# Output of a DFT surrogate for known or invented materials (not simulated directly)

Compound & Functional & Remark & Ideal work of separation (W_sep) [J/m2] \\
\hline
Be (0001) coating on Si2N2O (010) (sinoite structure) & ML-r2SCAN+rVV10 & this method failed a lab check & 1.93 \\
Ir (001) coating on Mo-terminated SrMoO3 (001) (cubic perovskite structure) & ML-r2SCAN+rVV10 & this method failed a lab check & 3.20 \\
Cd (0001) coating on Ta-terminated TaN (10−11) (tungsten carbide structure) & ML-r2SCAN+rVV10 & this method failed a lab check & 2.47 \\
Cr (110) coating on B-terminated Ta2B (001) (CuAl2 structure) & ML-r2SCAN+rVV10 & this method failed a lab check & 4.84 \\
AgMg(110) on Si2N2O(110) (sinoite structure) & ML-r2SCAN+rVV10 & this method failed a lab check & 1.87 \\
Tl (0001) coating on NaCl (110) (rock salt structure) & ML-r2SCAN+rVV10 & this method failed a lab check & 0.30 \\
TiAl (101) coating on Ta2O5 (100) (B-type pentoxide structure) & ML-r2SCAN+rVV10 & this method failed a lab check & 1.89 \\
Rh (001) coating on TiSi-terminated Ti5Si3 (10−11) (Mn5Si3 structure) & ML-r2SCAN+rVV10 & this method failed a lab check & 5.32 \\